Estimated by a model fitted to DFT

{"formula": "I4_1/amd Mo2N(101)/P6/mmm YCo5(11-21) stack", "xc": "ML-r2SCAN+rVV10", "W_sep [J/m²]": 4.46}
{"formula": "P6/mmm SrPd5(0001) on R-3m Y2C(0001)", "xc": "ML-r2SCAN+rVV10", "W_sep [J/m²]": 3.86}
{"formula": "Fm-3m InTe(111)/P-6m2 ZrTe(10-10) stack", "xc": "ML-r2SCAN+rVV10", "W_sep [J/m²]": 0.56}
{"formula": "P-6m2 MoP(10-11) on P-31c Ti3O(10-11)", "xc": "ML-r2SCAN+rVV10", "W_sep [J/m²]": 4.16}